compound; space group; theory; result
Mn3VSn2O14; P212121; ML-r2SCAN+rVV10, averaged at 300 K; mean hole mass 16.1 mₑ
aluminum gallium iron selenide (Al3GaFeSe7); P2_1, monoclinic; ML-r2SCAN+rVV10; hole mass 11.3 m_e
BaSr3Pa2Al2As8; R3, rhombohedral; ML-r2SCAN+rVV10; hole mass 1.40 m_e
KO(OGa); Pmn2_1, orthorhombic; ML-DFT-r2SCAN; hole mass 4.8 m_e
Ba4Sc4Se5S5; P4/mmm, tetragonal; ML-DFT-r2SCAN; hole mass 0.78 m_e
KInGe4Se6S4; C222_1, orthorhombic; ML-r2SCAN+rVV10; hole mass 2.10 m_e
C18H19N; C2, monoclinic; ML-r2SCAN+rVV10; hole mass 8.5 m_e
francium rubidium silver oxide (FrRb6AgO4); Cm, monoclinic; ML-r2SCAN+rVV10; hole mass 6.5 m_e
Rb3Ra2Fe2Co2F15; P-1, triclinic; ML-r2SCAN+U; hole mass 48 m_e
ZnVGe2O6; C2/c, monoclinic; ML-r2SCAN+U; hole mass 15.6 m_e
potassium rubidium strontium antimonide (K3Rb6Sr3Sb5); P222, orthorhombic; ML-r2SCAN+rVV10; hole mass 2.78 m_e
C10H16FNO; P2_1, monoclinic; ML-r2SCAN+rVV10; hole mass 10.8 m_e